Machine-learning estimates, not calculations

Compound & Space group & Case & Theory & Result \\
\hline
α-Al2O3 & R-3c & Ni at an interstitial site next to one Cl atom in an interstitial position & estimated HSE06 & binding energy of the complex formed via Cl_i(-1) + Ni_i(0) → Cl_i–Ni_i(-1) 0.73 eV \\
zinc-blende GaAs & F-43m & Si substituting for As directly beside one Ba atom in place of a host Ga atom & ML-HSE06 & charge-neutral pair binding energy 0.89 eV \\
c-Si & - & Zn at a site normally held by Si and one Na atom in an interstitial position side by side & ML-HSE06 & binding energy (positive if they attract) (Zn_Si(-1) + Na_i(+1) → Zn_Si–Na_i(0)) 0.75 eV \\
monoclinic HfO2 & P21/c & interstitial H next to interstitial Na & ML-estimated HSE06 & binding energy of the neutral pair 3.38 eV \\
orthorhombic Si2N2O & - & Sc on the Si sublattice next to a single Y atom replacing Si & ML-predicted HSE06 & binding energy when E_F lies at the conduction band's bottom -0.64 eV \\
wurtzite GaN & - & single Na interstitial and a single Te atom replacing N side by side & estimated HSE06 & binding energy (positive if they attract) (Fermi level at the conduction band's bottom) -0.2 eV \\
anatase (TiO2) & - & Sn on Ti's site next to interstitial N & ML-predicted HSE06 & energy lowering upon pairing, Sn_Ti(0) + N_i(-1) → Sn_Ti–N_i(-1) 0.04 eV \\
bixbyite In2O3 & - & Ti_In-N_i complex & ML-estimated HSE06 & energy gain upon Ti_In(+1) + N_i(-1) → Ti_In–N_i(0) 1.1 eV \\
tetragonal SrTiO3 & - & complex of substitutional S on the O site and Sc at a site normally held by Ti at nearest-neighbour separation & ML-predicted HSE06 & binding energy associated with S_O(+6) + Sc_Ti(-1) + h⁺ → S_O–Sc_Ti(+6) 0.54 eV \\
α-quartz SiO2 & - & complex of interstitial K and one Li atom in an interstitial position at nearest-neighbour separation & ML-estimated HSE06 & binding energy (Fermi level at mid-gap) -1.02 eV \\
Hf0.5Zr0.5O2 in hafnia's polar orthorhombic form, with Hf and Zr in alternate (001) planes & - & first-neighbour pair formed by Ti occupying one Hf site and one P atom in place of a host Zr atom & ML-predicted HSE06 & binding energy of the complex formed via P_Zr(-3) + Ti_Hf(-2) → P_Zr–Ti_Hf(-5) -0.36 eV \\
monoclinic ZrO2 & - & C_Zr-O_i pair & estimated HSE06 & association energy for C_Zr(0) + O_i(+2) → C_Zr–O_i(+2) 1.28 eV \\
zinc-blende InP & - & germanium atom occupying an indium site beside aluminum in place of one indium atom & surrogate HSE06 & binding energy in the neutral charge state -0.06 eV \\
2H-MoS2 & P63/mmc & nearest-neighbour configuration of the Ta_Mo substitutional defect and the Na interstitial & ML-estimated HSE06 & binding energy (positive if they attract) (Fermi level at mid-gap) 0.38 eV \\
rhombohedral LaAlO3 & R-3c & Sr_La substitutional defect adjacent to the Cr interstitial & estimated HSE06 & pair binding energy at total charge +2 0.75 eV \\
4H-SiC & - & P at a C site next to Se in place of one C atom & surrogate HSE06 & charge-conserving binding energy for P_C(+1) + Se_C(0) → P_C–Se_C(+1) -0.1 eV \\
zinc-blende GaP & - & F in place of one P atom next to N in place of one P atom & estimated HSE06 & complex binding energy, F_P(+2) + N_P(0) → F_P–N_P(+2) 0.23 eV \\
zinc-blende GaSb & - & C_Sb-Si_Ga pair & surrogate HSE06 & stabilization energy of the pair in C_Sb(-1) + Si_Ga(+1) → C_Sb–Si_Ga(0) 0.22 eV \\
diamond-cubic Ge & - & complex of antimony on the germanium site and interstitial chlorine & ML-estimated HSE06 & binding energy (positive if they attract) (Sb_Ge(+1) + Cl_i(+1) → Sb_Ge–Cl_i(+2)) -0.3 eV \\
zinc-blende AlAs & - & extra H atom between lattice sites and a vacancy on the Al sublattice side by side & ML-predicted HSE06 & binding energy in the neutral charge state 2.65 eV \\
zircon, ZrSiO4 & - & one Ti atom in place of a host Si atom as a nearest neighbour of a single Zn atom replacing Zr & ML-estimated HSE06 & pair binding energy for a Fermi level at the valence band's top 0.43 eV \\
wurtzite BeO & - & first-neighbour pair formed by substitutional Li on the Be site and C occupying one O site & ML-predicted HSE06 & defect-pair binding energy for C_O(-2) + Li_Be(-1) → C_O–Li_Be(-3) -1.43 eV \\
hexagonal La2O3 & - & Cl on O's site next to interstitial Li & estimated HSE06 & defect-pair binding energy for Cl_O(-1) + Li_i(-1) → Cl_O–Li_i(-2) 0.22 eV \\
cubic Sc2O3 & Ia-3 & Fe_Sc-Sn_Sc pair & ML-predicted HSE06 & neutral binding energy 1.96 eV \\